Estimates for ideal, clean interfaces

According to ML-predicted r2SCAN+rVV10, BaAg5(10-10) [P6/mmm] with a copper(111) [Fm-3m] overlayer has a work of separation of 2.16 J/m². According to ML-predicted r2SCAN+rVV10, lithium peroxide (10-10) [P6_3/mmc] with a calcium chromate (100) [I4_1/amd] overlayer has a work of separation of 0.4 J/m². At the ML-predicted r2SCAN+rVV10 level, strontium hydride chloride (001) [P4/nmm] with a gadolinium aluminate (100) [Pnma] overlayer shows a work of separation of 0.36 J/m². According to ML-predicted r2SCAN+rVV10, Pm-3m NdHg(110) on I4/mcm Mo2B(001) has a work of separation of 2.98 J/m². According to ML-predicted r2SCAN+rVV10, P4/nmm BiOI(001) on P63mc ZnS(10-10) [4H polytype] has a work of separation of 0.23 J/m². At the ML-predicted r2SCAN+rVV10 level, the interface between platinum(111) and B-terminated dimolybdenum boride (001) (CuAl2 structure) (remark: this method has passed no lab check, and failed one on pairs that react) shows a work of separation of 4.65 J/m². At the ML-predicted r2SCAN+rVV10 level, potassium magnesium fluoride (110) [Pm-3m] with a strontium nitride bromide (10-14) [R-3m] overlayer shows a work of separation of 0.57 J/m². At the ML-predicted r2SCAN+rVV10 level, zirconium trialuminide (001) [I4/mmm] with a ScNi2(110) [Fd-3m] overlayer shows a work of separation of 4.06 J/m². At the ML-predicted r2SCAN+rVV10 level, AlInP2(112) [P-4m2] [zincblende (110)] with a cadmium(0001) [P6_3/mmc] overlayer (remark: this method failed a lab check: work of separation) shows a work of separation of 0.73 J/m². According to ML-predicted r2SCAN+rVV10, the interface between titanium(0001) and TaN-terminated ditantalum nitride (11−21) (ε-Fe2N structure) (remark: this method has passed no lab check, and failed one on pairs that react) has a work of separation of 4.48 J/m². According to ML-predicted r2SCAN+rVV10, Pm(0001) [P6_3/mmc] with a niobium arsenide (001) [I4_1md] overlayer has a work of separation of 3.24 J/m². According to ML-predicted r2SCAN+rVV10, ZrW2(100) [Fd-3m] with a HoHg(110) [Pm-3m] overlayer has a work of separation of 3.27 J/m². At the ML-predicted r2SCAN+rVV10 level, ruthenium diboride (110) [Pmmn] with a rhodium(100) [Fm-3m] overlayer shows a work of separation of 4.97 J/m². At the ML-predicted r2SCAN+rVV10 level, niobium digermanide (10-10) [P6_222] with an actinium dihydride (110) [Fm-3m] overlayer shows a work of separation of 1.58 J/m². According to ML-predicted r2SCAN+rVV10, tungsten monoboride (001) [I4_1/amd] with a ditantalum silicide (211) [I4/mcm] overlayer has a work of separation of 4.76 J/m². At the ML-predicted r2SCAN+rVV10 level, the interface between CuPd(110) and molybdenum mononitride (0001) (δ-MoN structure) (remark: this method has passed no lab check, and failed one on pairs that react) shows a work of separation of 2.64 J/m². According to ML-predicted r2SCAN+rVV10, indium fluoride (10-14) [R-3c] with a Pd4Se(001) [P-42_1c] overlayer (remark: this method failed a lab check: work of separation) has a work of separation of 1.11 J/m². According to ML-predicted r2SCAN+rVV10, R3m InSe(0001) on F-43m BAs(111)B has a work of separation of 0.27 J/m². At the ML-predicted r2SCAN+rVV10 level, Cu3Sn(100) [Pmmn] with a palladium(110) [Fm-3m] overlayer shows a work of separation of 3.26 J/m². At the ML-predicted r2SCAN+rVV10 level, sodium chloride (100) [Fm-3m] with a copper aluminum ditelluride (001) [I-42d] overlayer shows a work of separation of 0.12 J/m². According to ML-predicted r2SCAN+rVV10, gallium antimonide (110) [F-43m] with a HfPdSn(110) [F-43m] overlayer has a work of separation of 2.37 J/m². At the ML-predicted r2SCAN+rVV10 level, zirconium(0001) [P6_3/mmc] with a niobium ditelluride (20-1) [C2/m] overlayer shows a work of separation of 2.12 J/m². According to ML-predicted r2SCAN+rVV10, NbPd3(112) [I4/mmm] with a chromium aluminum carbide (0001) [P6_3/mmc] overlayer has a work of separation of 5.04 J/m². According to ML-predicted r2SCAN+rVV10, Zr3Ge(100) [P4_2/n] with an yttrium diboride (11-20) [P6/mmm] overlayer has a work of separation of 3.3 J/m².